Q: What does ML-r²SCAN with hybrid band edges give for amorphous Ge0.5Ta0.5O1.5N0.17 on GaN (remark: a learned potential made the glass; this method failed a lab check)?
A: The electron barrier is 1.18 eV.

Task: estimate the ML-r²SCAN with hybrid band edges result for amorphous Ti0.8La0.2O1.9 on In2AsP (remark: a learned potential made the glass; this method failed a lab check).
Answer: electron barrier 1.84 eV

Q: What does ML-r²SCAN with hybrid band edges give for an InGaSb2 channel with an a-Ga2O3 dielectric (remark: a learned potential made the glass; this method failed a lab check)?
A: The electron barrier is 0.71 eV.

Task: estimate the ML-r²SCAN with hybrid band edges result for a 1L-MoS2 channel with an a-GaScO3 dielectric (remark: a learned potential made the glass; this method failed a lab check).
Answer: electron barrier 1.72 eV

Task: estimate the ML-r²SCAN with hybrid band edges result for a 1L-WSe2 channel with an a-Sc0.5Si0.5O1.07N0.46 dielectric (remark: a learned potential made the glass; this method failed a lab check).
Answer: electron barrier 1.59 eV

Q: What does ML-r²SCAN with hybrid band edges give for a 4H-SiC channel with an a-Be0.9Si0.1O1.1 dielectric (remark: a learned potential made the glass; this method failed a lab check)?
A: The electron barrier is 2.18 eV.

Task: estimate the ML-r²SCAN with hybrid band edges result for a 1L-WS2 channel with an a-Ge0.7Zr0.3O2 dielectric (remark: a learned potential made the glass; this method failed a lab check).
Answer: electron barrier 0.75 eV

Q: What does ML-r²SCAN with hybrid band edges, after melting in r²SCAN give for a Ga2AsSb channel with an a-Sc2O3 dielectric (remark: this method failed a lab check)?
A: The electron barrier is 2.38 eV.

Q: What does ML-r²SCAN with hybrid band edges give for a 1L-WS2 channel with an a-Nb0.8Zr0.2O2.4 dielectric (remark: a learned potential made the glass; this method failed a lab check)?
A: The electron barrier is 0.10 eV.

Task: estimate the ML-r²SCAN with hybrid band edges result for amorphous Ta0.5Tb0.5O1.71N0.19 on GaN (remark: a learned potential made the glass; this method failed a lab check; 4f levels left out).
Answer: electron barrier 1.38 eV

Task: estimate the ML-r²SCAN with hybrid band edges result for a SiGe channel with an a-Pr0.9Ta0.1O1.6 dielectric (remark: a learned potential made the glass; this method failed a lab check; 4f levels left out).
Answer: electron barrier 2.11 eV

Q: What does ML-r²SCAN with hybrid band edges give for a Ga2AsP channel with an a-Al0.6Zr0.4O1.46N0.16 dielectric (remark: a learned potential made the glass; this method failed a lab check)?
A: The electron barrier is 1.44 eV.

Q: What does ML-r²SCAN with hybrid band edges give for a 4H-SiC channel with an a-Ho0.5Si0.5O1.5N0.17 dielectric (remark: a learned potential made the glass; this method failed a lab check; 4f levels left out)?
A: The electron barrier is 1.51 eV.

Q: What does ML-r²SCAN with hybrid band edges give for amorphous Nb0.8Zr0.2O1.46N0.63 on GaN (remark: a learned potential made the glass; this method failed a lab check)?
A: The electron barrier is 0.16 eV.

Task: estimate the ML-r²SCAN with hybrid band edges result for a Si channel with an a-SiO1.45N0.36 dielectric (remark: a learned potential made the glass; this method failed a lab check).
Answer: electron barrier 2.73 eV

Task: estimate the ML-r²SCAN with hybrid band edges result for a 1L-MoSe2 channel with an a-InScO3 dielectric (remark: a learned potential made the glass; this method failed a lab check).
Answer: electron barrier 0.44 eV